# Neural-network predictions for known or invented materials (not calculations)

ML-r2SCAN gives La3Ag7Si4 (space group C2/m, monoclinic) a visible light transmission (VLT) through a 10 nm film of 23.9 %.
ML-r2SCAN+U gives V10In3P2O31 (space group Pbca, orthorhombic) a θCW of 24 K.